Surrogate-model predictions

| Crystal | Space group | Case | Functional | Remark | Result |
|---|---|---|---|---|---|
| rhombohedral perovskite lanthanum aluminate | - | nearest-neighbor C_Al–K_Al pair | ML-HSE06 | - | binding energy (positive if they attract) (C_Al(+1) + K_Al(0) → C_Al–K_Al(+1)) 1.33 eV |
| h-BN | P63/mmc | Ca on B's site next to Mg on B's site | ML-predicted HSE06 | shallow levels aren't counted | transition level above valence band (-1/-2) 3.65 eV |
| cadmium telluride | - | F_i migration, singly negative | surrogate HSE06 | - | migration barrier 0.9 eV |
| gallium phosphide | - | nearest-neighbor Sc_Ga–V_Ga pair | estimated HSE06 | - | binding energy (positive if they attract) (Sc_Ga(0) + v_Ga(-2) → Sc_Ga–v_Ga(-2)) 0.19 eV |
| monoclinic hafnium oxide | P2_1/c | nearest-neighbor Lu_Hf–Mg_Hf pair | ML-estimated HSE06 | shallow levels aren't counted | transition level below conduction band (+1/0) 5.18 eV |
| zinc oxide | - | nearest-neighbor Y_Zn–Ni_i pair | ML-estimated HSE06 | - | binding energy (positive if they attract) (Y_Zn(+1) + Ni_i(0) → Y_Zn–Ni_i(+1)) 0.11 eV |
| magnesium oxide | - | V_Mg-mediated B_Mg diffusion, singly negative | ML-estimated HSE06 | - | migration barrier 2.01 eV |
| sinoite (disilicon dinitride oxide) | - | nearest-neighbor Re_Si–Li_i pair | surrogate HSE06 | - | binding energy (positive if they attract) (Re_Si(-1) + Li_i(+1) → Re_Si–Li_i(0)) 1.68 eV |
| In2O3 | Ia-3 | W migration by the interstitial mechanism, bixbyite, charge +3 | ML-r2SCAN | - | migration barrier 1.66 eV |
| 4H-SiC | P63mc | Pd on Si's site next to Si on C's site | ML-HSE06 | - | binding energy (positive if they attract) (Pd_Si(-1) + Si_C(0) → Pd_Si–Si_C(-1)) 0.77 eV |
| HZO | Pc | nearest-neighbor Mn_Hf–S_O pair, an ordered alloy | ML-estimated HSE06 | - | binding energy (positive if they attract) (Fermi level at the host's own trapped hole's level) 0.51 eV |
| rutile (titanium dioxide) | - | nearest-neighbor Ti_O–Be_i pair | ML-HSE06 | - | binding energy (positive if they attract) (Fermi level at mid-gap) -0.31 eV |